Estimated by a model fitted to DFT

Compound; Functional; Remark; Interfacial work of separation [J/m2]
orthorhombic perovskite-type YAlO3(010) covered by Al(001); ML-predicted r2SCAN+rVV10; this method failed a lab check: a work of adhesion's change between two substrates; 2.3
film of rhombohedral Ca2AsI(10-14) on tetragonal Cu2CdSiTe4(001); ML-predicted r2SCAN+rVV10; -; 0.79
orthorhombic perovskite-type YAlO3(100) covered by Ca(001); ML-predicted r2SCAN+rVV10; this method failed a lab check: a work of adhesion's change between two substrates; 1.22
film of cubic SrPd2(100) on tetragonal Sr4P2O(001); ML-predicted r2SCAN+rVV10; this method failed a lab check: work of separation; 1.53
film of cubic FeNi3(100) on orthorhombic CrB(111); ML-predicted r2SCAN+rVV10; -; 5.29
O-ended delafossite-type PdCoO2(0001) covered by Sr(111); ML-predicted r2SCAN+rVV10; this method has passed no lab check, and failed one on pairs that react; 4.67
film of orthorhombic BaCu2Se2(100) on tetragonal AgAlSe2(110); ML-predicted r2SCAN+rVV10; -; 1
P213 PtAl(111) on Pnma PtSi(100); ML-predicted r2SCAN+rVV10; -; 3.59
film of tetragonal Cr5B3(001) on cubic FeS2(100); ML-predicted r2SCAN+rVV10; this method failed a lab check: work of separation; 4.03
film of β-W(111) on cubic CoGa(111); ML-predicted r2SCAN+rVV10; -; 6.46
I41/amd Mo2N(001) on Fm-3m TaC(100); ML-predicted r2SCAN+rVV10; -; 4.57
film of sulvanite-type Cu3VSe4(100) on cubic Cu3TaSe4(100); ML-predicted r2SCAN+rVV10; -; 1.19
film of cubic Laves phase PrPt2(110) on cubic La2O3(110); ML-predicted r2SCAN+rVV10; this method failed a lab check: work of separation; 1.71
film of rock-salt KI(110) on rhombohedral KPrS2(10-14); ML-predicted r2SCAN+rVV10; -; 0.29
film of cubic Ta3Al2C(100) on cubic LaPb3(100); ML-predicted r2SCAN+rVV10; -; 2.58
film of cubic LaPd3(100) on trigonal Ta2C(01-11); ML-predicted r2SCAN+rVV10; -; 3.87